These calculated values have been blurred a little, so none is exact

According to approximate DFT-HSE06, the F$_{\mathrm{C}}$–V$_{\mathrm{C}}$ complex in 4H-silicon carbide has a (2+/+) double donor level above the valence band of 1.87 eV. At the approximate DFT-HSE06 level, the S$_{\mathrm{As}}$–Se$_{\mathrm{As}}$ complex in gallium(III) arsenide (remark: the host may rearrange around S_As–Se_As(0)) shows a (2+/0) transition level above the valence band of 1.63 eV. According to approximate DFT-HSE06, C on N's site next to a vacancy of N in BN (F-43m) (remark: C_N–v_N can rearrange into a lower defect) has a (2+/+) double donor level above the valence band of 1.31 eV. At the approximate DFT-HSE06 level, Si on Sc's site next to Si on Sc's site in cubic Sc2O3 (Ia-3) (remark: some electrons of Si_Sc–Si_Sc(-4) may be the host's own) shows a (2-/4-) transition level above the valence band of 5.47 eV. According to approximate DFT-HSE06, the Mn$_{\mathrm{Ga}}$–V$_{\mathrm{Ga}}$ complex in gallium(III) nitride has a (2+/+) double donor level above the valence band of 0.47 eV. At the approximate DFT-HSE06 level, Zr on Y's site in cubic Y2O3 (Ia-3) shows a (+/0) donor level above the valence band of 5.43 eV. At the approximate DFT-HSE06 level, In on Sn's site next to a vacancy of O in α-SnO (P4/nmm) shows a (+/-) transition level above the valence band of 0.67 eV. At the approximate DFT-HSE06 level, the C$_{\mathrm{O}}$–Ti$_{\mathrm{Hf}}$ complex in monoclinic hafnia shows a (4+/2+) transition level above the valence band of 2.35 eV. According to approximate DFT-HSE06, Al on Zn's site in ZnTe (F-43m) (remark: at or just beyond a band edge in HSE06) has a (+/-) transition level above the valence band of 2.13 eV. At the approximate DFT-HSE06 level, a Li$_{\mathrm{Al}}$ center in α-aluminum oxide (remark: the host may rearrange around Li_Al(+1)) shows a (+/0) donor level above the valence band of 0.93 eV. At the approximate DFT-HSE06 level, the F$_{\mathrm{O}}$–N$_{\mathrm{O}}$ complex in rutile germania (P4$_{2}$/mnm, tetragonal) shows a (+/0) donor level above the valence band of 1.11 eV. At the approximate DFT-HSE06 level, the Al$_{\mathrm{Si}}$–La$_{\mathrm{Zr}}$ complex in zirconium orthosilicate (I4$_{1}$/amd, tetragonal) shows a (-/2-) double acceptor level above the valence band of 1.44 eV. According to approximate DFT-HSE06, the Au$_{\mathrm{Si}}$–O$_{\mathrm{i}}$ complex in silicon has an acceptor ionization energy (0/-) of 1.03 eV. According to approximate DFT-HSE06, the Zn$_{\mathrm{In}}$–Zn$_{\mathrm{In}}$ complex in bixbyite indium(III) oxide (Ia$\bar{3}$, cubic) has a (0/2-) transition level above the valence band of 1.5 eV. At the approximate DFT-HSE06 level, the Cl$_{\mathrm{O}}$–Ta$_{\mathrm{Zr}}$ complex in monoclinic zirconium dioxide (P2$_{1}$/c, monoclinic) shows a (+/0) donor level above the valence band of 4.49 eV. At the approximate DFT-HSE06 level, the As$_{\mathrm{Si}}$–C$_{\mathrm{O}}$ complex in low quartz (silicon dioxide) (remark: As_Si–C_O can rearrange into a lower defect) shows an acceptor ionization energy (0/-) of 5.03 eV.